Please note that all values here are machine-learned estimates of the indicated method's results, not actual calculations or measurements. Some random noise has been added.

The ML-estimated r2SCAN result for the interfacial segregation energy (energy at the preferred interface site, taking the semiconductor interior as zero) of the Ge_Si substitutional defect at the junction of WC and Si(001) (remark: an idealized interface) is 0.24 eV.
Within the ML-estimated r2SCAN approximation, the interface segregation energy for one Al atom in an interstitial position at the amorphous HfSiO4/Si(001) interface (remark: an idealized interface; a learned potential made the glass) takes the value -2.3 eV.
Based on ML-estimated r2SCAN, the interface segregation energy for an interface between Bi and Ge(111) containing substitutional Si on the Ge site (remark: an idealized interface) is estimated at 0.45 eV.
In the ML-estimated r2SCAN description of the Se_Si substitutional defect in the interfacial region of amorphous In0.8Nb0.2O1.7/Si(001) (remark: an idealized interface; a learned potential made the glass), the best-site segregation energy is -1.5 eV.
In this work, the interface segregation energy for interstitial S at the plane of contact between NbGe2 and Si(110) (remark: an idealized interface) at the ML-estimated r2SCAN level is -2.5 eV.
Applied to the Fe_i defect at the plane of contact between Ir2Si and Si(111) (remark: an idealized interface), ML-estimated r2SCAN gives the dopant segregation energy as about -1.85 eV.
For reference, the ML-estimated r2SCAN segregation energy (energy change on moving the dopant from inside the semiconductor to its most stable interface site) for Cr3Si on SiGe(110) with Ni at an interstitial site at the interface (remark: an idealized interface) is about -1.8 eV.
In the ML-estimated r2SCAN description of an interface between TiC (rock salt) and Ge(111) containing Li at an interstitial site (remark: an idealized interface), the segregation energy (best interface site versus semiconductor bulk, negative values favour pile-up) is -0.02 eV.
The ML-estimated r2SCAN number for the interfacial dopant segregation energy of C on the Ge sublattice at the ScPd3 (relaxed from COD 1523568)/Ge(111) interface (remark: an idealized interface) is -0.28 eV.
